Sr₃Ca₈Te₂As₃N₃ (I4/mmm, #139) / ML-r²SCAN+rVV10 / vib. free energy (200 K) 10.7 meV/atom